Properties predicted by machine learning (not simulated directly):

ML-r2SCAN with HSE06 band edges run on monoclinic LaVO4, zirconium at the vanadium position (Zr(V)), under the most favorable growth conditions for the defect (remark: further charges may be stable) finished: formation energy with Fermi level in mid gap = 1.63 eV
ML-r2SCAN with HSE06 band edges run on cubic BeS in F-43m, lithium at the beryllium position (LiBe) (remark: further charges may be stable) finished: transition level above valence band (0/-1) = 0.79 eV
ML-r²SCAN run on CaCoO3 in C2 finished: mean linear thermal expansion at 300 K = 8.4 ppm/K
ML-HSE06 run on GaVO4 in Cmce finished: electronic permittivity = 3.89
ML-r²SCAN run on monoclinic Ba8Pt2Ga in C2/m finished: estimated band gap = 0.00 eV
ML-HSE06+D3 run on rhombohedral Mg8BeHg3Se6S6 in R-3m finished: estimated band gap = 1.77 eV
ML-r²SCAN run on film of Cr3Ga on α-Ga2O3(0001) finished: interface energy = 1.91 J/m²
ML-r²SCAN run on film of Co on InGaAs2(001) finished: interface energy = 1.79 J/m²
ML-r2SCAN+rVV10 run on Nb2CS2/1L MoTe2 junction finished: unrelaxed work of separation = 0.36 J/m²
ML-HSE06 run on PdP2O6 in Pmna, (001) surface, from the bulk band edges finished: ionization energy = 9.38 eV
ML-r2SCAN+rVV10 run on amorphous Si0.65Na0.29B0.06Ox (remark: a learned potential made the glass) finished: Young's modulus = 50.1 GPa
ML-r2SCAN+rVV10 run on amorphous W54Zn29Ge17 oxide (remark: a learned potential made the glass) finished: formation energy = -2.06 eV/atom
ML-HSE06 run on triclinic La4Si2Sb2Te3O10 in P-1 finished: estimated band gap = 1.54 eV
ML-r²SCAN run on stack with a mixed oxide of barium (50%) and samarium (50%) between amorphous SiO2 and amorphous HfO2 (remark: a learned potential made the glass; this method failed a lab check; the HfO2 is largely crystalline) finished: threshold shift = -1.003 V
ML-r²SCAN run on cubic Ba4Nb6Cl19 in I23, neutral missing barium atom (VBa), under barium-rich conditions finished: defect formation energy = 4.90 eV
ML-r²SCAN run on amorphous W85Mg15 oxide (remark: a learned potential made the glass) finished: static dielectric constant = 10.3
ML-r2SCAN+rVV10 with HSE06 band edges run on HfTe2(0001) deposited on AlN(11-20) (remark: this method failed a lab check) finished: electron barrier = 3.82 eV
ML-r²SCAN run on rhombohedral TaNbP4O14 in R3m finished: static permittivity = 8.5
ML-r2SCAN+rVV10 with HSE06 band edges run on Hf3Si2(111) deposited on BAs(110) (remark: this method failed a lab check) finished: electron barrier = 1.21 eV
ML-r²SCAN run on monoclinic HoCl2F in C2/c finished: mean linear thermal expansion at 300 K = 16.4 ppm/K
ML-HSE06 run on trigonal Tm2Cr7P9 in P-3m1 (remark: 4f levels left out) finished: estimated band gap = 0.00 eV
ML-r2SCAN+rVV10 run on Sn3S5 in Cc finished: mean electron mass = 0.77 m_e
ML-r2SCAN+rVV10 run on MgZrSb in P3212 finished: estimated band gap = 0.00 eV
ML-r²SCAN run on tetragonal CaHf3Al12Hg2O27 in I4/mmm finished: shear modulus = 97 GPa